Machine-learning estimates, not calculations

When an orthorhombic SrNbO$_3$(010)/CsCl-type LiTl(110) stack is calculated with ML-r²SCAN+rVV10, the work of separation is 1.2 J/m².

We ran ML-r²SCAN+rVV10 on P4132 Nb3Al2C(110) on I-43d Sc4C3(110) (remark: this method failed a lab check: work of separation) and found that its work of separation is 3.3 J/m².

We ran ML-r²SCAN+rVV10 on a CsCl-type NdCd(111)/orthorhombic W$_2$C(010) stack and found that its work of separation is 3.6 J/m².

We ran ML-r²SCAN+rVV10 on Fm-3m HgPo(110) on Pnma LaCrO3(100) (remark: this method failed a lab check: work of separation) and found that its work of separation is 0.9 J/m².

We ran ML-r²SCAN+rVV10 on a tetragonal Mo$_3$B$_2$(100)/orthorhombic Sb$_2$Se$_3$(100) stack (remark: this method failed a lab check: work of separation) and found that its work of separation is 2.7 J/m².

When a tetragonal Hf$_2$Si(001)/orthorhombic CaAg(010) stack is calculated with ML-r²SCAN+rVV10, the work of separation is 1.9 J/m².

When P-6m2 MoP(0001) on Pnma LaBO3(011) is calculated with ML-r²SCAN+rVV10 (remark: this method failed a lab check: work of separation), the work of separation is 1.5 J/m².

When Pm-3n Nb3Pt(110) on R-3m YOF(0001) is calculated with ML-r²SCAN+rVV10 (remark: this method failed a lab check: work of separation), the work of separation is 0.8 J/m².

When a marcasite-type NiSb$_2$(010)/C15 ZrW$_2$(110) stack is calculated with ML-r²SCAN+rVV10, the work of separation is 3.6 J/m².

We ran ML-r²SCAN+rVV10 on a rhombohedral MgTiO$_3$(0001)/orthorhombic Al$_4$CO$_4$(110) stack and found that its work of separation is 1.6 J/m².

When a tetragonal AgAuF$_4$(110)/monoclinic Ga$_2$Se$_3$(010) stack is calculated with ML-r²SCAN+rVV10, the work of separation is 0.8 J/m².

When a cubic CoSi$_2$(110)/hexagonal BaAgP(10-10) stack is calculated with ML-r²SCAN+rVV10 (remark: this method failed a lab check: work of separation), the work of separation is 1.3 J/m².

When Fm-3m ScSe(100) on I4/mcm Cr5B3(001) is calculated with ML-r²SCAN+rVV10, the work of separation is 2.8 J/m².

When an A15 Nb$_3$Te(111)/fcc Al(111) stack is calculated with ML-r²SCAN+rVV10, the work of separation is 3.3 J/m².

When a TaN(11-20) [P-62m]/cubic CrN(100) stack is calculated with ML-r²SCAN+rVV10 (remark: this method failed a lab check: work of separation), the work of separation is 2.8 J/m².

We ran ML-r²SCAN+rVV10 on a hexagonal Ti$_5$Si$_3$(10-10)/orthorhombic antiperovskite Sr$_3$SiO(010) stack (remark: this method failed a lab check: work of separation) and found that its work of separation is 1.6 J/m².

When an orthorhombic CaAg(001)/cubic Rb$_2$Se(111) stack is calculated with ML-r²SCAN+rVV10 (remark: this method failed a lab check: work of separation), the work of separation is 0.4 J/m².

We ran ML-r²SCAN+rVV10 on Fe(110)/Ti-terminated Ti$_5$Si$_3$(0001) (remark: this method has passed no lab check, and failed one on pairs that react) and found that its work of separation is 4.2 J/m².

When an orthorhombic Nb$_2$B$_3$(010)/monoclinic CuNbO$_3$(110) stack is calculated with ML-r²SCAN+rVV10 (remark: this method failed a lab check: work of separation), the work of separation is 2.8 J/m².

When an antiperovskite K$_3$AuO(110)/α-AlAsO$_4$(01-12) stack is calculated with ML-r²SCAN+rVV10, the work of separation is 1.6 J/m².

When a monoclinic ZrTe$_3$(10-1)/orthorhombic CuSbS$_2$(001) stack is calculated with ML-r²SCAN+rVV10 (remark: this method failed a lab check: work of separation), the work of separation is 0.4 J/m².

When F-43m CdS(110) on R-3m KLaS2(10-14) is calculated with ML-r²SCAN+rVV10, the work of separation is 0.7 J/m².

We ran ML-r²SCAN+rVV10 on a rhombohedral YI$_3$(0001)/hexagonal LiO(10-10) stack and found that its work of separation is 0.2 J/m².

When a tetragonal NbP(001)/orthorhombic Al$_2$TiO$_5$(011) stack is calculated with ML-r²SCAN+rVV10 (remark: this method failed a lab check: work of separation), the work of separation is 1.4 J/m².